Estimates for ideal, clean interfaces

cubic Ca(111)/trigonal MgAl2C2(0001) interface; surrogate r2SCAN+rVV10 (remark: this method failed a lab check: work of separation); work of separation 0.85 J/m²
hexagonal AuSn(10-10)/orthorhombic ScGe(111) interface; surrogate r2SCAN+rVV10; work of separation 1.37 J/m²
hexagonal WC(10-10)/cubic KCl(100) interface; surrogate r2SCAN+rVV10 (remark: this method failed a lab check: work of separation); work of separation 0.39 J/m²
tetragonal Pt2Si(112)/trigonal La2O2Se(0001) interface; surrogate r2SCAN+rVV10 (remark: this method failed a lab check: work of separation); work of separation 1.09 J/m²
Pb(111)/ReB2(11−20) stack; surrogate r2SCAN+rVV10 (remark: this method has passed no lab check, and failed one on pairs that react); work of separation 2.14 J/m²
tetragonal Ba4Sb2O(101)/hexagonal CdS(11-20) interface; surrogate r2SCAN+rVV10; work of separation 0.84 J/m²
cubic LaPb3(100)/monoclinic ZnV2O6(10-1) interface; surrogate r2SCAN+rVV10 (remark: this method failed a lab check: work of separation); work of separation 1.68 J/m²
hexagonal MnSb(10-11)/cubic Pt(110) interface; surrogate r2SCAN+rVV10; work of separation 3.74 J/m²
orthorhombic Y4C5(010)/cubic K(100) interface; surrogate r2SCAN+rVV10; work of separation 0.79 J/m²
tetragonal W2B(211)/cubic VN(100) interface; surrogate r2SCAN+rVV10; work of separation 2.94 J/m²
tetragonal V8N(100)/tetragonal TiAl(001) interface; surrogate r2SCAN+rVV10; work of separation 4.93 J/m²
P63/mcm Zr5Al3C(0001) on P-3m1 Ge2As2Te5(0001); surrogate r2SCAN+rVV10 (remark: this method failed a lab check: work of separation); work of separation 2.37 J/m²
cubic Ag(110)/hexagonal Hf5Al3N(10-11) interface; surrogate r2SCAN+rVV10; work of separation 2.72 J/m²
cubic Cr3Si(100)/cubic CoSi2(111) interface; surrogate r2SCAN+rVV10; work of separation 4.06 J/m²
trigonal HfTe2(0001)/hexagonal CaIn2P2(0001) interface; surrogate r2SCAN+rVV10 (remark: this method failed a lab check: work of separation); work of separation 0.91 J/m²
tetragonal Hf5Te4(110)/hexagonal Tb(0001) interface; surrogate r2SCAN+rVV10; work of separation 1.87 J/m²